Machine-learning estimates.

iron oxide (FeO2) (Pa-3) by ML-r2SCAN meta-GGA → mh* (DOS) 4.2 m₀
Cs2Ca3TlAgF13 (P1) by ML-r2SCAN meta-GGA → mh* (DOS) 10.5 m₀
KScGeS4 (P21/c) by ML-r2SCAN+rVV10 → mh* (DOS) 2.34 m₀
SrCaGaGeAs (Pmn2_1) by ML-r2SCAN meta-GGA → mh* (DOS) 0.45 m₀
tin osmium iridium oxide (SnOsIrO6) (P4_2nm) by ML-r2SCAN meta-GGA → mh* (DOS) 5.1 m₀
CoWO3(SeO4) (P2_1/c) by ML-r2SCAN+U → mh* (DOS) 10.4 m₀
silver thallium sulfide (AgTlS5) (Cm) by ML-r2SCAN+rVV10 → mh* (DOS) 2.23 m₀
NaSrSbO4 (P2_1/m) by ML-r2SCAN+U → mh* (DOS) 6.4 m₀
TlIn5Si2S12 (I-42d) by ML-r2SCAN+rVV10 → mh* (DOS) 5.3 m₀
sodium potassium chloride (NaK4Cl5) (C2/m) by ML-r2SCAN+rVV10 → mh* (DOS) 7.6 m₀
C8H8N4O2 (P-1) by ML-r2SCAN+rVV10 → mh* (DOS) 7.4 m₀
Cu2PrScS4 (P2/m) by ML-r2SCAN meta-GGA → mh* (DOS) 0.99 m₀
thallium bismuth chloride (TlBiCl14) (P1) by ML-r2SCAN+rVV10 → mh* (DOS) 8.9 m₀
Mg3SbP (R3c) by ML-r2SCAN+rVV10 → mh* (DOS) 1.15 m₀
strontium niobium oxide (SrNb2O6) (P-31m) by ML-r2SCAN meta-GGA → mh* (DOS) 5.9 m₀
lanthanum silver telluride (LaAgTe2) (Immm) by ML-r2SCAN meta-GGA → mh* (DOS) 0.88 m₀
cesium sodium chromium bromide (Cs2NaCrBr6) (Fm-3m) by ML-r2SCAN+U+rVV10 → mh* (DOS) 5.1 m₀
KLa2InPdO6 (P-1) by ML-r2SCAN meta-GGA → mh* (DOS) 7.3 m₀
ScSbBr4 (C2/m) by ML-r2SCAN+rVV10 → mh* (DOS) 1.81 m₀
calcium cerium silver fluoride (CaCeAg2F8) (Pmmm) by ML-r2SCAN meta-GGA → mh* (DOS) 13.1 m₀
Mg3Mn2Si4O14 (C2/c) by ML-r2SCAN+U → mh* (DOS) 9.8 m₀
aluminum indium gallium phosphide (Al7In7Ga2P16) (I-43m) by ML-r2SCAN+rVV10 → mh* (DOS) 2.10 m₀
CaSb2Te4 (R-3m) by ML-r2SCAN meta-GGA → mh* (DOS) 0.49 m₀
Ba2P2S6 (P2_1/c) by ML-r2SCAN meta-GGA → mh* (DOS) 4.4 m₀